# Machine-learning estimates for materials that may not exist (not calculations)

compound & symmetry & case & theory & remark & result \\
\hline
SrCa3Mg2I3Cl9 & C2/m & (100) surface & ML-r2SCAN+rVV10 & - & ionization energy 7.12 eV \\
rhombohedral MoS₂(0001) covered by LaRh₂(110) & - & - & ML-r2SCAN+rVV10 with HSE06 band edges & this method failed a lab check & electron barrier 0.51 eV \\
pyrite-type N₂Sn & - & (100) slab & ML-r2SCAN & - & ionization energy 4.43 eV \\
B₆F₂Li₂O₉ & Cc & (110) slab, from the bulk band edges & ML-r2SCAN & - & ionization energy 8.64 eV \\
Ca₇Sr₂ & P6̄2m & - & ML-r2SCAN & - & formation energy 0.04 eV/atom \\
HfNb7Si8O32 & I-42m & - & ML-r2SCAN+rVV10 & - & predicted band gap 0.34 eV \\
ZnF₂(101)/Ge(111) interface & - & - & ML-r2SCAN+rVV10 & this method failed a lab check & work of separation 0.93 J/m² \\
In₀.₂₅Ga₀.₇₅As₀.₃₁₂₅Sb₀.₆₈₇₅/InₓGa₁₋ₓSb (x = 0.3125) interface on a (001) InP substrate & - & - & ML-HSE06 with spin–orbit coupling & this method failed a lab check & hole barrier from the first layer into the second -0.29 eV \\
F₆Na₂V & P4₂/mnm & - & ML-r2SCAN & - & predicted band gap 0.93 eV \\
largely disordered Au3Pt on amorphous ZrO2 & - & - & ML-r2SCAN & a learned potential made the glass & unrelaxed work of separation 0.75 J/m² \\
bismuth tungstate & Aea2 & - & ML-r2SCAN+rVV10, without spin-orbit coupling, averaged at 300 K, over all directions & - & mean hole mass 3.3 mₑ \\
AgAlS₄Zn₂ & I4̄ & N interstitial & an ML model of the study of a defect (r2SCAN, against HSE06's band edges) & further charges may be stable & defect's formation energy in mid-gap, under the growth that favours it 3.79 eV \\